crystal	functional	remark	mean coordination of the cations
amorphous Al0.96Zr0.04O1.52	ML-r²SCAN+rVV10	a learned potential made the glass	4.68
amorphous Mg62Ta17La11B10 oxide	ML-r²SCAN+rVV10	a learned potential made the glass	5.18